Machine-learning estimates, not calculations

At the ML-predicted r²SCAN+rVV10 level, a film of SrNbO$_3$(010) (Pnma) on SrS$_2$(112) (I4/mcm) (remark: this method failed a lab check: work of separation) shows a separation work of 1.95 J m⁻².
According to ML-predicted r²SCAN+rVV10, a film of CaSe(100) (Fm$\bar{3}$m) on SrZn$_2$As$_2$(10$\bar{1}$1) (P$\bar{3}$m1) has a separation work of 0.75 J m⁻².
According to ML-predicted r²SCAN+rVV10, a film of TaN(11$\bar{2}$0) (P$\bar{6}$m2) on PrB$_6$(111) (Pm$\bar{3}$m) has a separation work of 3.08 J m⁻².
According to ML-predicted r²SCAN+rVV10, a film of Zr$_5$Te$_6$(10$\bar{1}$0) (P$\bar{3}$m1) on BaZnF$_4$(110) (Cmc2$_1$) (remark: this method failed a lab check: work of separation) has a separation work of 0.75 J m⁻².
At the ML-predicted r²SCAN+rVV10 level, R-3m SnSb2Te4(0001) on I41/a CaMoO4(001) shows a separation work of 0.27 J m⁻².
According to ML-predicted r²SCAN+rVV10, a film of V$_2$GaC(0001) (P6$_3$/mmc) on PrB$_6$(111) (Pm$\bar{3}$m) has a separation work of 4.02 J m⁻².
At the ML-predicted r²SCAN+rVV10 level, a film of PtSn(10$\bar{1}$1) (P6$_3$/mmc) on YbHg(100) (Pm$\bar{3}$m) shows a separation work of 3.19 J m⁻².
At the ML-predicted r²SCAN+rVV10 level, Pa-3 RuTe2(110) on P42/mnm NiF2(110) shows a separation work of 0.62 J m⁻².